Values estimated by a neural network for real and hypothetical materials

Calculations on CoS$_2$Ce$_2$N$_2$ (C2/m, No. 12) with ML-r²SCAN yield a lowest energy among non-FM spin configurations, referenced to FM of -11 meV per magnetic atom.

With ML-HSE, we obtain for MoCr$_2$ZnN$_4$ (P$\bar{4}$2m, No. 111) a lowest energy among non-FM spin configurations, referenced to FM of -44 meV per magnetic atom.

With ML-r²SCAN, we obtain for Ga$_7$Zr$_6$Ce$_2$Si$_3$C (P4/mmm, No. 123) a lowest energy among non-FM spin configurations, referenced to FM of -2 meV per magnetic atom.

With ML-r²SCAN, we obtain for Eu$_2$La$_3$C$_3$P$_2$ (Pnma, No. 62) a lowest energy among non-FM spin configurations, referenced to FM of 3 meV per magnetic atom.

With ML-HSE, we obtain for VNbSr$_2$O$_6$ (I4/m, No. 87) a lowest energy among non-FM spin configurations, referenced to FM of -40 meV per magnetic atom.

Calculations on RuCr$_2$SrO$_6$ (Pnma, No. 62) with ML-r²SCAN+U yield a lowest energy among non-FM spin configurations, referenced to FM of -50 meV per magnetic atom.

With ML-r²SCAN+U, we obtain for C9H10CoO9 (P-1) a lowest energy among non-FM spin configurations, referenced to FM of -3 meV per magnetic atom.

Calculations on CoCrErGe$_2$ (P4/nmm, No. 129) with ML-GGA-PBEsol (remark: 4f moments left out) yield a lowest energy among non-FM spin configurations, referenced to FM of -30 meV per magnetic atom.

Calculations on Co$_8$Nb$_3$ZrSi$_4$ (Fmm2, No. 42) with ML-r²SCAN yield a lowest energy among non-FM spin configurations, referenced to FM of -2 meV per magnetic atom.

Calculations on Al2GaCo2NiMo6 (Imm2) with ML-r²SCAN yield a lowest energy among non-FM spin configurations, referenced to FM of -5 meV per magnetic atom.

With ML-r²SCAN, we obtain for CaFe2O4-type V$_2$CaO$_4$ a lowest energy among non-FM spin configurations, referenced to FM of -21 meV per magnetic atom.

Calculations on Tm$_2$Ni$_2$O$_5$ (P$\bar{1}$, No. 2) with ML-r²SCAN+U (remark: 4f moments left out) yield a lowest energy among non-FM spin configurations, referenced to FM of -49 meV per magnetic atom.

Calculations on Tl$_2$Cu$_2$Zr$_3$ (Cmmm, No. 65) with ML-r²SCAN yield a lowest energy among non-FM spin configurations, referenced to FM of -3 meV per magnetic atom.

Calculations on AuRh$_6$Cr (I4/m, No. 87) with ML-r²SCAN yield a lowest energy among non-FM spin configurations, referenced to FM of -5 meV per magnetic atom.

With ML-r²SCAN, we obtain for RuLiO$_4$ (I$\bar{4}$m2, No. 119) a lowest energy among non-FM spin configurations, referenced to FM of -2 meV per magnetic atom.

With ML-r²SCAN, we obtain for Ir$_2$ScBC (Cmcm, No. 63) a lowest energy among non-FM spin configurations, referenced to FM of 0 meV per magnetic atom.